Neither calculated nor measured, every value below is a machine-learned model's estimate of what the named method would find. Some random noise has been added.

In the case of the W_i defect directly beside one Ni atom in place of a host Sc atom in bixbyite Sc2O3, the binding energy (separated minus paired, all defects neutral) from ML-estimated HSE06 is 3.70 eV.
Density functional theory with ML-estimated HSE06 puts the pair binding energy (energy of the isolated neutral defects minus that of the neutral pair) for a pair of adjacent defects in polar orthorhombic HfO2 comprising P on the Hf sublattice and an interstitial Au atom at about 5.27 eV.
This section concerns a pair of adjacent defects in CdTe comprising one S atom in an interstitial position and a single Cd vacancy, whose binding energy (drop in energy from two distant neutral defects to one neutral pair) in ML-estimated HSE06 is about 1.3 eV.
What does ML-estimated HSE06 give for the defect-pair binding energy (all species neutral, positive for attraction) of an extra Zn atom between lattice sites paired with Ru substituting for Ga at nearest-neighbour distance in InGaAs2? 0.9 eV.
The ML-estimated HSE06 result for the neutral complex binding energy of Ag at an interstitial site and Co at an interstitial site on neighbouring sites in 4H-SiC is about 1.8 eV.
Q: What is the ML-estimated HSE06 pair binding energy for one Hf atom in an interstitial position and the C_O substitutional defect side by side in Cu2O (Pn-3m) (remark: all defects neutral)? A: 1.9 eV.
The value we adopt for the ML-estimated HSE06 binding energy (neutral pair relative to its separate neutral parts, positive if bound) of the nearest-neighbour configuration of an extra Zn atom between lattice sites and one Pd atom in place of a host Si atom in Si2N2O (Cmc21) is 6.3 eV.
Checked the ML-estimated HSE06 neutral-pair binding energy (positive when the pair is more stable than its separate neutral parts) for the In_Hf substitutional defect and Al occupying one Hf site in adjacent positions in the HfSiO4 (I41/amd) lattice and got about 0.4 eV.
